formula & symmetry & system & method & remark & result \\
\hline
double-layer MnTl₂S₄ & - & - & ML-r²SCAN+rVV10 & this method failed a lab check & work of separation 0.339 J/m² \\
Ni(111) bonded to CaF₂(111) & - & - & ML-r²SCAN+rVV10 with HSE06 band edges & - & electron barrier 3.82 eV \\
PdPt₈Al₂ & P4/mmm & - & ML-r2SCAN & - & formation energy -0.53 eV per atom \\
C₆₆H₁₁N₁₂Si₁₁ glass (ρ = 2.856 g/cm³) & - & - & ML-r²SCAN+rVV10 & a learned potential made the glass & formation energy 0.24 eV/atom \\
Mg₁₄In₅Cu₂Pt₁₃ & Amm2 & - & ML-r2SCAN & - & formation energy -0.70 eV per atom \\
Rb₂KTlF₆ & P2₁/c & - & ML-r2SCAN & - & static dielectric constant 7.3 \\
body-centered cubic Sr & - & isolated Ni solute atom & ML-r2SCAN & - & heat of solution from its element 1.02 eV \\
Na₂SrW₂O₈ (20-1) & C2/c & - & ML-r2SCAN & - & ionization potential 6.61 eV \\
Ho₂C₂Se (11-3) & C2/c & - & ML-r2SCAN & - & work function 2.90 eV \\
I4/mcm Cr₅B₃(112) grown on Pnnm PtO₂(110) & - & - & ML-r²SCAN+rVV10 & this method failed a lab check & work of separation 4.99 J/m² \\
Ni(001) bonded to bixbyite-type In₂O₃(110) & - & - & ML-r²SCAN+rVV10 with HSE06 band edges & - & electron barrier -0.17 eV \\
Al0.5Ga0.5As/Ge on GaAs(001) & - & - & ML-HSE06 + SOC & this method failed a lab check & hole barrier from the first layer into the second -0.90 eV \\